Approximate values from a learned model for real and hypothetical materials (not simulated directly).

With ML-RPBE, we obtain for the VZn<sub>14</sub>Bi<sub>7</sub>Au<sub>10</sub>(10-12) surface in P-3m1 a RPBE E<sub>ad</sub>(CO) of -0.6 eV.
Calculations on the YBr<sub>4</sub>N<sub>3</sub>F<sub>8</sub>(0001) surface in R-3m (from the bulk band edges) with ML-r²SCAN+rVV10 yield an ionisation energy of 7.2 eV.
With an ML model of a dielectric-dependent hybrid with spin–orbit coupling, we obtain for a β-AlIn<sub>0.25</sub>Ga<sub>0.75</sub>O<sub>3</sub>/β-(In<sub>0.25</sub>Ga<sub>0.75</sub>)<sub>2</sub>O<sub>3</sub> heterostructure, pseudomorphic on β-Ga<sub>2</sub>O<sub>3</sub>(010) (remark: this method failed a lab check) a valence band offset ΔE<sub>v</sub> (positive if lower in β-In<sub>0.5</sub>Ga<sub>1.5</sub>O<sub>3</sub>) of -0.1 eV.
With ML-HSE06, we obtain for PbCrO4 in I41/amd an estimated bandgap energy of 2.9 eV.
With ML-r²SCAN, we obtain for Ni<sub>3</sub>In<sub>3</sub>Os<sub>4</sub>Bi<sub>3</sub> in I4mm a formation energy per atom of 0.1 eV per atom.
Calculations on HfPt/HfO<sub>2</sub>, with 4.5 O/nm² at the interface with ML-r²SCAN (remark: a learned potential made the glass; this method failed a lab check) yield an eWF of 3.8 eV.
Calculations on the Mg<sub>2</sub>Nb<sub>45</sub>In(010) surface in Pmmn with ML-RPBE yield a RPBE E<sub>ad</sub>(CO) of -2.4 eV.
Calculations on CaBi2 on BP(001) with ML-r²SCAN with HSE06 band edges (remark: this method failed a lab check) yield a barrier height Φ<sub>Bn</sub> of 1.0 eV.
With ML-r²SCAN+rVV10, we obtain for the Cu(110)/1L-TiS<sub>3</sub> junction an ideal work of separation (unrelaxed) of 1.5 J m⁻².
Calculations on the MgCd<sub>2</sub>SnSe<sub>2</sub>S<sub>2</sub>(100) surface in Fmm2 with ML-RPBE yield a H adsorption energy (RPBE) of 1.1 eV.
With ML-r²SCAN, we obtain for the (001) surface of Cu3Sn in I4/mmm a workfunction of 4.5 eV.
Calculations on Sr<sub>3</sub>Co<sub>2</sub>O<sub>6</sub> in R-3c with ML-HSE06 yield an estimated bandgap energy of 2.7 eV.
Calculations on the LaVPd<sub>3</sub>(10-12) surface in P6<sub>3</sub>/mmc with ML-r²SCAN+rVV10 yield a workfunction of 3.7 eV.
With ML-r²SCAN+rVV10, we obtain for the Sr<sub>2</sub>ZnS<sub>3</sub>(130) surface in C2/c a specific surface energy of 0.6 J m⁻².
Calculations on C<sub>16</sub>H<sub>10</sub>Br<sub>12</sub> in P-1 with ML-r²SCAN+rVV10 yield a conduction-band effective mass of 3 m0.
Calculations on iridium in platinum at 900 K with ML-r²SCAN yield a free energy of grain boundary segregation of 0.1 eV.
Calculations on the Sr<sub>2</sub>SiS<sub>4</sub>(121) surface in Pnma (from the bulk band edges) with ML-r²SCAN yield an ionisation energy of 6.0 eV.
Calculations on K<sub>2</sub>TiNb<sub>3</sub>Cr<sub>3</sub>O<sub>18</sub> in P-1 (at T = 300 K) with ML-r²SCAN+U yield an isotopically pure lattice thermal conductivity of 1.4 W/(m K).
With ML-r²SCAN, we obtain for TaAl<sub>15</sub>C<sub>8</sub> in P3m1 an estimated bandgap energy of 0.0 eV.
Calculations on Ni<sub>3</sub>Pt<sub>4</sub>Al in I4/mmm with ML-PBEsol yield an electron-phonon resistivity at 300 K of 14 μΩ cm.
With ML-r²SCAN, we obtain for amorphous Al42Sr38Si20 oxynitride with 40% N (remark: a learned potential made the glass) a per-atom formation energy of -2.3 eV per atom.
With ML-r²SCAN, we obtain for ScLa/SiO<sub>2</sub> (remark: a learned potential made the glass; this method failed a lab check) an eWF of 3.2 eV.
With ML-r²SCAN+rVV10 with HSE06 band edges, we obtain for CaF<sub>2</sub>(110) (Fm-3m) on a Rb<sub>2</sub>SnCl<sub>6</sub>(110) (Fm-3m) substrate a valence band offset ΔE<sub>v</sub> (positive if lower in Rb<sub>2</sub>SnCl<sub>6</sub>) of -1.1 eV.
Calculations on V on Hf's site in HfO2 in Pca21 (in the growth that favours it most) with ML-r²SCAN with HSE06 band edges (remark: further charges may be stable) yield a midgap formation energy of 1.0 eV.